Calculated results with some random noise added

According to approximate r2SCAN meta-GGA, O migration by the vacancy mechanism in ZnS (space group F-43m) (zinc-blende, on S's site, paired with a vacancy of S, charge 0) has a three-dimensional migration energy of 2.72 eV.

According to approximate HSE06 hybrid DFT, Be on Al's site next to a vacancy of Al in zinc-blende AlAs (space group F-43m) (remark: the host may rearrange around Be_Al–v_Al(0); Be_Al–v_Al can rearrange into a lower defect; v_Al(+1) can rearrange into a lower defect; v_Al can rearrange into a lower defect) has a pairing energy (energy released on pairing) for (Be_Al-Va_Al)^0 formed from Be_Al^-1 + Va_Al^+1 of 1.24 eV.

According to approximate HSE06 hybrid DFT, W on the Hf site adjacent to H in an interstitial position (W_Hf–H_i) in m-hafnium(IV) oxide has an Ec − ε(−1/0) of 1.34 eV.

At the approximate HSE06 hybrid DFT level, an As-vacancy complex (As_C–Va_C) in cubic diamond (carbon) shows an ε(0/+1) − Ev of -0.01 eV.